Machine-learning estimates for possibly hypothetical materials (not calculations):

With ML-r2SCAN+rVV10, we obtain for a neutral Co vacancy in MgCoIrS4 (space group Imma) (Co-rich) a defect formation enthalpy ΔHf of 3.1 eV.